README: all listed values are machine-learned estimates of what the stated method would give and should not be cited as calculations or measurements. Some random noise has been added.

Using estimated HSE06, we find that the neutral-interstitial binding energy for a single Sn3V defect in silicon after capturing one Cl atom in an interstitial position is 2.58 eV.
Our estimated HSE06 estimate of the pair binding strength (energy by which the neutral pair lies below its separate neutral constituents) for the nearest-neighbour pair of one S atom in an interstitial position and a single W atom replacing Ge in SiGe is 1.7 eV.
Estimated HSE06 pair stabilization energy (energy saved by combining two neutral defects into a neutral complex) for the nearest-neighbour configuration of the Li-on-Ge substitution and Cd on the Ge sublattice in SiGe: about 1.8 eV.
Based on estimated HSE06, the pair dissociation energy (energy needed to split the neutral pair into isolated neutral defects) for a single Sb atom replacing Ge and a single Br atom replacing Ge on neighbouring sites in SiGe is estimated at about 1.08 eV.
Within estimated HSE06, the neutral binding energy (referenced to the two isolated neutral defects, positive if pairing is favoured) for a defect pair in Ge with Cl at an interstitial site next to interstitial O comes to 0.6 eV.
For Au substituting for Ge paired with Sc occupying one Si site at nearest-neighbour distance in SiGe, ordered as zinc blende (the real alloy is random), the estimated HSE06 neutral complex binding energy is 1.4 eV.
Next is the 1NN complex of one Nb atom in place of a host Si atom with one W atom in place of a host Si atom in SiGe, where estimated HSE06 puts the binding energy (drop in energy from two distant neutral defects to one neutral pair) at 1.71 eV.
Property: trap binding energy (last interstitial only, all species neutral, positive if trapped); system: the vacancy-centred NV cluster in Si (Fd-3m) with one Ni atom in an interstitial position attached; estimated HSE06 value: about 3.6 eV.
Property: trap binding energy (last interstitial only, all species neutral, positive if trapped); system: a single Pd interstitial added to a vacancy with four B on neighbouring lattice sites in Ge; estimated HSE06 value: 2.8 eV.
The estimated HSE06 prediction for the binding energy (energy released when two neutral defects form a neutral pair) of the 1NN complex of Fe at an interstitial site with the H_i defect in SiGe, ordered as zinc blende (the real alloy is random) is 1.97 eV.
In estimated HSE06, the neutral binding energy (referenced to the two isolated neutral defects, positive if pairing is favoured) associated with Si containing P on a host lattice site and an extra Pd atom between lattice sites as nearest neighbours is 0.7 eV.
Within the estimated HSE06 approximation, the pairing energy (isolated neutral defects minus neutral pair, positive if bound) for the nearest-neighbour configuration of interstitial Cr and Au on a host lattice site in germanium takes the value 2.0 eV.
Density functional theory with estimated HSE06 puts the pair binding energy (energy of the isolated neutral defects minus that of the neutral pair) for the Li-on-Si substitution and Y substituting for Ge in adjacent positions in the SiGe (F-43m) lattice at 3.0 eV.
The value we adopt for the estimated HSE06 pair dissociation energy (energy needed to split the neutral pair into isolated neutral defects) of a defect pair in silicon with an extra Pt atom between lattice sites next to the Pt interstitial is 1.02 eV.
[estimated HSE06] The pair binding strength (energy by which the neutral pair lies below its separate neutral constituents) for the C_i defect with the Zn_Si substitutional defect as its nearest neighbour in Si is 2.13 eV.
Property: neutral complex binding energy; system: the Pd_Si substitutional defect paired with C at an interstitial site at nearest-neighbour distance in SiGe; estimated HSE06 value: 1.46 eV.
For the binding energy of Cr on the Ge sublattice as a nearest neighbour of a substitutional Nb atom in germanium (remark: all defects neutral), estimated HSE06 yields 1.8 eV.
